compound, space group, case, theory, remark, result
glassy Te76Ge13Ga11, -, -, ML-r2SCAN+rVV10, a learned potential made the glass, density 5.45 g/cm³
C1 Ni1 Sc3, "Pm-3m, No. 221", "Ni–Sc antisite pair, charge: 0", ML-r2SCAN, -, formation energy of a close antisite pair 3.07 eV